Machine-learning estimates, not calculations

Formula  Method  Remark  Interface separation energy [J/m2]
P4/mmm NbIr(110) on F-43m BeTe(100)  estimated r2SCAN+rVV10  this method failed a lab check: work of separation  2.52
Fm-3m Co2FeAl(111) on R-3m KTbS2(0001)  estimated r2SCAN+rVV10  this method failed a lab check: work of separation  0.45
AlF₃ (101̄4) [R3̄c] covered by Mo₂C (111) [Pbcn]  estimated r2SCAN+rVV10  this method failed a lab check: work of separation  0.87
NaBr (100) [Fm3̄m] covered by BeS (100) [F4̄3m]  estimated r2SCAN+rVV10  -  0.46
P63/mmc MnTe(0001) on Pnma YCuS2(101)  estimated r2SCAN+rVV10  -  0.78
RbI (110) [Fm3̄m] covered by Si (111) [Fd3̄m]  estimated r2SCAN+rVV10  -  0.54
AcOCl (001) [P4/nmm] covered by NbB (001) [Cmcm]  estimated r2SCAN+rVV10  this method failed a lab check: work of separation  0.88
IrSi (101) [Pnma] covered by NdSb (100) [Fm3̄m]  estimated r2SCAN+rVV10  -  1.84
Ir₂Si (010) [Pnma] covered by NiGe (101) [Pnma]  estimated r2SCAN+rVV10  -  3.61
P63mc CdS(10-10) on I4/mmm Sr4P2O(110)  estimated r2SCAN+rVV10  -  0.87
PaAs₂ (001) [P4/nmm] covered by Cu (111) [Fm3̄m]  estimated r2SCAN+rVV10  -  2.05
Be₂C (111) [Fm3̄m] covered by WSi₂ (101) [I4/mmm]  estimated r2SCAN+rVV10  this method failed a lab check: work of separation  1.22